To the reader: each result here is what a machine-learned model estimates the named functional would give, not a calculation or measurement. Some random noise has been added.

In the ML-predicted r²SCAN+rVV10 description of an interface holding Cl impurities at 1.1e15 cm⁻² between Cu (001) and B-ended TaB2 (0001) (remark: this method has passed no lab check, and failed one on pairs that react), the interfacial work of separation is 0.74 J m⁻².
Within the ML-predicted r²SCAN approximation, the relaxed separation work (lower of the values for leaving the impurity on the film or on the substrate) for Ru (0001) on CaF2 (111) with 10.1 atoms/nm² of Cr where the two meet (remark: not checked against measurements) takes the value about 0.6 J m⁻².
Estimated relaxed work of separation for Mg (0001) on YSi (010) with S at 0.73 monolayer coverage between them (remark: this method has passed no lab check, and failed one on pairs that react) (ML-predicted r²SCAN+rVV10): 1.33 J m⁻².
As for Au (111) on O-ended PdCoO2 (0001) with 6.3e14 Si atoms per square centimetre between them (remark: not checked against measurements), the relaxed film-substrate work of separation with ML-predicted r²SCAN comes out at 1.5 J m⁻².
With ML-predicted r²SCAN+rVV10, the interfacial work of separation for the Mo (110)/C-ended W2C (110) boundary decorated with 6.3 atoms/nm² of B (remark: this method has passed no lab check, and failed one on pairs that react) is 4.0 J m⁻².
Entry for the Au (001)/Sc2O3 (110) boundary decorated with Mg impurities at 1.0e15 cm⁻² (remark: this method failed a lab check: a work of adhesion's change between two substrates): ML-predicted r²SCAN+rVV10 interfacial work of separation = about 2.1 J m⁻².
System: the Cu (111)/Pd2Si (10-11) junction incorporating Zr at 9.4 atoms per nm² (remark: not checked against measurements); functional: ML-predicted r²SCAN; relaxed work of adhesion: about 3.2 J m⁻².
If you need the work of separation for a film of Cu (111) on β-gallia-structured Ga2O3 (100) with 3.8e14 atoms/cm² of F at the interface (remark: not checked against measurements), ML-predicted r²SCAN gives about 0.3 J m⁻².
The ML-predicted r²SCAN+rVV10 prediction for the separation energy per unit area (after relaxation, impurity kept on the side that minimizes the energy) of an interface holding 2.6 atoms of S per square nanometre between Bi (0001) and W-ended WC (0001) (remark: this method has passed no lab check, and failed one on pairs that react) is about 1.3 J m⁻².
The table lists the ML-predicted r²SCAN+rVV10 work of adhesion (energy per area to part the interface into relaxed surfaces, leaving the impurity where the energy is lower) for the Cu (001)/CoSi (110) boundary decorated with 9.2 atoms of N per square nanometre (remark: this method has passed no lab check, and failed one on pairs that react) as about 1.8 J m⁻².
The entry for TiN (001) covered first with 3/4 ML of F and then with Ag (111) (remark: this method has passed no lab check, and failed one on pairs that react) records the ML-predicted r²SCAN+rVV10 relaxed separation work (lower of the values for leaving the impurity on the film or on the substrate) as 1.3 J m⁻².
As for Cu (111) on MgB2 (10-11) with 8.9 atoms/nm² of Mn between them (remark: this method has passed no lab check, and failed one on pairs that react), the impurity-modified work of separation with ML-predicted r²SCAN+rVV10 comes out at 3.3 J m⁻².
System: the Rh (111)/rutile-structured TiO2 (101) interface with H impurities at 4.0e14 cm⁻² (remark: this method failed a lab check: a work of adhesion's change between two substrates); functional: ML-predicted r²SCAN+rVV10; work of separation (relaxed separated slabs minus the joined interface, per unit area, with the impurity on its preferred side): about 1.40 J m⁻².
In the case of In (101) in contact with VSi-ended V3Si (001) across an interface containing H at 9.2 atoms per nm² (remark: this method has passed no lab check, and failed one on pairs that react), the relaxed work of separation (impurity left on the energetically preferred surface) from ML-predicted r²SCAN+rVV10 is about 1.38 J m⁻².
For Nb (110) bonded to Ta-ended Ta2B (001) with 1.0e15 B atoms per square centimetre in between (remark: this method has passed no lab check, and failed one on pairs that react), ML-predicted r²SCAN+rVV10 gives the work of separation as 6.1 J m⁻².
When Au (001) on IrO2 (110) with 6.3 S atoms per square nanometre trapped beneath the film (remark: this method has passed no lab check, and failed one on pairs that react) is treated with ML-predicted r²SCAN+rVV10, the relaxed work of separation is 0.78 J m⁻².
If you need the work of separation for the interface between Au (111) and TaSi2 (10-11) containing Cl at a coverage of 0.80 ML (remark: this method has passed no lab check, and failed one on pairs that react), ML-predicted r²SCAN+rVV10 gives 0.36 J m⁻².
The value we adopt for the ML-predicted r²SCAN film-substrate work of separation (including relaxation, with the impurity remaining on the surface where it is more stable) of Ir (001) bonded to Pd2Si (10-11) with a sheet density of 1.3e15 O atoms per cm² in between (remark: not checked against measurements) is about 1.5 J m⁻².
